Approximate values from a learned model for known or invented materials:

CeCl6NaRbTl (P21/c, monoclinic) by ML-r²SCAN+U+rVV10 -> hole mass 48 m_e
Ba3F4P2 (C222, orthorhombic) by ML-r²SCAN -> hole mass 1.3 m_e
AlLa3O7Zn (P63, hexagonal) by ML-r²SCAN -> hole mass 3.1 m_e
AuCoO2 (P63/mmc, hexagonal) by ML-r²SCAN+U -> hole mass 1.1 m_e